ZrScZn4Rh6 in P-3m1, No. 164, neutral Sc monovacancy (V(Sc)), Sc-rich regime by ML-r2SCAN meta-GGA → defect formation energy 4.66 eV
Hf2Zr2Sc2IrPd9 in P2/m, neutral Pd vacancy, Pd-rich by ML-r2SCAN meta-GGA → defect formation energy 1.82 eV
Pd4NbC4 in I4/m, No. 87, neutral Pd monovacancy (V(Pd)), Pd-rich regime by ML-r2SCAN meta-GGA → defect formation energy 1.64 eV
LaGdMgPb in F-43m, No. 216, neutral Gd monovacancy (V(Gd)), Gd-rich regime by ML-r2SCAN meta-GGA → defect formation energy 0.93 eV